Estimates from a network trained on simulations for real and hypothetical materials (not simulated directly).

Formula; Space group; System; Functional; Result
O3RhPd; I-43m; (100) surface; ML-r²SCAN; surface energy γ 1.2 J/m²
Y3RhN3Si2; P-62m; -; ML-r²SCAN; estimated electronic band gap 0.0 eV